In0.1875Al0.25Ga0.5625As/Al0.25Ga0.75As0.5P0.5 heterostructure on GaAs(001)
functional: ML-HSE06 with spin–orbit coupling
remark: this method failed a lab check
valence band offset ΔEv (positive if lower in Al0.25Ga0.75As0.5P0.5): 0.2 eV

In0.5625Al0.4375As/In0.625Ga0.375P heterostructure on GaSb(110)
functional: ML-HSE06 with spin–orbit coupling
remark: this method failed a lab check
valence band offset ΔEv (positive if lower in In0.625Ga0.375P): 0.0 eV

InAs0.1875P0.8125/Al0.4375Ga0.5625As heterostructure on GaAs(001)
functional: ML-HSE06 with spin–orbit coupling
remark: this method failed a lab check
valence band offset ΔEv (positive if lower in Al0.4375Ga0.5625As): 0.1 eV

In0.8125Ga0.1875As/GaAs heterostructure on InAs(001)
functional: ML-HSE06 with spin–orbit coupling
remark: this method failed a lab check
valence band offset ΔEv (positive if lower in GaAs): -0.3 eV